Crystal, Symmetry, Theory, Remark, Result
(102)-oriented Au₃Pt₂SrZr surface, "I4/mmm, no. 139", ML-DFT (r2SCAN), -, surface energy γ 1.0 J m⁻²
monolayer GeS on Fe(110), -, ML-r2SCAN+rVV10 with HSE06 band edges, this method failed a lab check, electron Schottky barrier 1.1 eV